Approximate values from a learned model for materials that may not exist (not calculations)

## (001) GaAgS2 surface (#122), from the bulk band edges
ML-HSE06 results
ionization potential (IP): 6.77 eV

## (11-26) NiBr2 surface (#166), from the bulk band edges
ML-HSE06 results
ionization potential (IP): 7.56 eV